ordered Tm$_3$Ta$_{2.5}$Nb$_{0.5}$N$_7$ in P1
functional: ML-r2SCAN
remark: 4f levels left out
estimated band-gap energy: 0.00 eV